Properties predicted by machine learning for real and hypothetical materials (not first-principles results):

ML-r²SCAN+U predicts that CCaFe(SbO4)2 (space group P-1) (remark: without LO-TO splitting) has a highest optical phonon frequency at Γ of 1549 cm⁻¹. ML-r²SCAN predicts that RhAg2Zn3 (space group Cmmm) has a predicted VBM–CBM gap of 0.0 eV. ML-r²SCAN predicts that the Nb4IrFe3(001) surface (space group P-4m2) has a specific surface energy of 2.6 J/m². ML-r²SCAN with HSE06 band edges gives Hf2Cu on BeTe(001) (remark: this method failed a lab check) a Schottky barrier height for electrons of 1.6 eV.